Estimates, from a fitted model

Table. ML-estimated melting temperature T_m [kelvin].
EuSi (Cmcm, #63) 1603
Rb₃YbBr₆ 970
VSn 1488
Rb₂PrCl₅ 957
In₂PtS₄ 1313
GaS₂I₁₁ 417
Pd₂Pt 1833
Lu₂₆In₉Rh₈ 1413
KSeZrN 1595
OsN₄ 838